Rough figures, taken from calculations and perturbed at random

monoclinic HfO2, Y in place of one Hf atom beside Si on the Hf site
functional: approximate HSE06
remark: some electrons of Si_Hf–Y_Hf(-2) may be the host's own; some electrons of Si_Hf–Y_Hf(-3) may be the host's own
position of the -2/-3 level above the VBM: 5.59 eV